Surrogate-model predictions

Within ML-r2SCAN+rVV10, AlPO4(0001) [P3121]/CaMg2Bi2(0001) [P-3m1] is found to have a work of separation (WoS) of 1.63 J m-2.
Within ML-r2SCAN+rVV10, HfSi2(010) [Cmcm]/CoSn(10-10) [P6/mmm] is found to have a work of separation (WoS) of 3.3 J m-2.
Ti5Si3(10-10) [P63/mcm]/Ti3InN(111) [Pm-3m] was studied in ML-r2SCAN+rVV10, where its work of separation (WoS) equals 3.71 J m-2.
ZrSiS(001) [P4/nmm]/NdBO3(101) [Pnma] was studied in ML-r2SCAN+rVV10 (remark: this method failed a lab check: work of separation), where its work of separation (WoS) equals 0.53 J m-2.
V3Ge(111) [Pm-3n]/CaI2(0001) [P-3m1] was studied in ML-r2SCAN+rVV10 (remark: this method failed a lab check: work of separation), where its work of separation (WoS) equals 0.43 J m-2.
CoGe(001) [C2/m]/SrCN2(01-12) [R-3m] was studied in ML-r2SCAN+rVV10 (remark: this method failed a lab check: work of separation), where its work of separation (WoS) equals 1.22 J m-2.
La2BiO2(103) [I4/mmm]/PtSn2(111) [Fm-3m] was studied in ML-r2SCAN+rVV10, where its work of separation (WoS) equals 0.91 J m-2.
Within ML-r2SCAN+rVV10, Ta2B(001) [I4/mcm]/Pd(100) [Fm-3m] is found to have a work of separation (WoS) of 5.44 J m-2.
Within ML-r2SCAN+rVV10, ScPt(110) [Pm-3m]/Cu15Si4(100) [I-43d] is found to have a work of separation (WoS) of 2.92 J m-2.
Within ML-r2SCAN+rVV10, WSi2(001) [I4/mmm]/SiSe2(010) [Ibam] (remark: this method failed a lab check: work of separation) is found to have a work of separation (WoS) of 0.48 J m-2.
Within ML-r2SCAN+rVV10, Ti3InN(110) [Pm-3m]/Ta2Se(001) [P4/nmm] is found to have a work of separation (WoS) of 2.03 J m-2.
Within ML-r2SCAN+rVV10, TmTl(111) [Pm-3m]/NbIr3(100) [Pm-3m] is found to have a work of separation (WoS) of 3.92 J m-2.
Within ML-r2SCAN+rVV10, TaO2(110) [P42/mnm]/NdPdBi(100) [F-43m] (remark: this method failed a lab check: work of separation) is found to have a work of separation (WoS) of 1.58 J m-2.
CoGa(110) [Pm-3m]/PbClF(001) [P4/nmm] was studied in ML-r2SCAN+rVV10 (remark: this method failed a lab check: work of separation), where its work of separation (WoS) equals 0.4 J m-2.
Ho(0001) [P63/mmc]/CoGe(001) [C2/m] was studied in ML-r2SCAN+rVV10, where its work of separation (WoS) equals 4.09 J m-2.
MgAu(110) [Pm-3m]/Cd(0001) [P63/mmc] was studied in ML-r2SCAN+rVV10, where its work of separation (WoS) equals 1.35 J m-2.
CuI(110) [F-43m]/SnSe(100) [Pnma] was studied in ML-r2SCAN+rVV10, where its work of separation (WoS) equals 0.22 J m-2.
Within ML-r2SCAN+rVV10, Au(110) [Fm-3m]/BaF2(110) [Fm-3m] (remark: this method failed a lab check: work of separation) is found to have a work of separation (WoS) of 0.45 J m-2.
Within ML-r2SCAN+rVV10, ZrAl3(001) [I4/mmm]/Au(110) [Fm-3m] is found to have a work of separation (WoS) of 3.13 J m-2.
TaN(10-10) [P-62m]/PtGe(011) [Pnma] was studied in ML-r2SCAN+rVV10, where its work of separation (WoS) equals 2.79 J m-2.
LaAlO3(0001) [R-3c]/SrMg2As2(10-11) [P-3m1] was studied in ML-r2SCAN+rVV10, where its work of separation (WoS) equals 0.73 J m-2.
Within ML-r2SCAN+rVV10, CaAg(001) [Cmcm]/CoSi(100) [P213] is found to have a work of separation (WoS) of 2.17 J m-2.
Within ML-r2SCAN+rVV10, Ir2P(100) [Fm-3m]/RbF(100) [Fm-3m] (remark: this method failed a lab check: work of separation) is found to have a work of separation (WoS) of 0.53 J m-2.
Cr(110) on SrVO3(110) (cubic perovskite structure) was studied in ML-r2SCAN+rVV10 (remark: this method has passed no lab check, and failed one on pairs that react), where its interfacial cleavage energy equals 2.36 J m-2.
Within ML-r2SCAN+rVV10, MoSi2(101) [I4/mmm]/NbGe2(0001) [P6222] is found to have a work of separation (WoS) of 3.09 J m-2.
Ti2N(111) [P42/mnm]/Os(10-10) [P63/mmc] was studied in ML-r2SCAN+rVV10, where its work of separation (WoS) equals 5.68 J m-2.
Within ML-r2SCAN+rVV10, Li(110) [Im-3m]/AlF3(10-14) [R-3c] (remark: this method failed a lab check: work of separation) is found to have a work of separation (WoS) of 1.25 J m-2.
Nb3B2(111) [P4/mbm]/AlO2H(100) [Pnma] was studied in ML-r2SCAN+rVV10 (remark: this method failed a lab check: work of separation), where its work of separation (WoS) equals 1.37 J m-2.
Within ML-r2SCAN+rVV10, YSi(010) [Cmcm]/Co2MnGa(110) [Fm-3m] is found to have a work of separation (WoS) of 2.71 J m-2.
Within ML-r2SCAN+rVV10, Co2B(110) [I4/mcm]/Hf3Si2(110) [P4/mbm] is found to have a work of separation (WoS) of 4.91 J m-2.
Within ML-r2SCAN+rVV10, F-43m TiNiSn(110) on I-43d Sc4C3(110) is found to have a work of separation (WoS) of 2.7 J m-2.
Within ML-r2SCAN+rVV10, NbP(101) [I41md]/CuInO2(01-12) [R-3m] (remark: this method failed a lab check: work of separation) is found to have a work of separation (WoS) of 2.38 J m-2.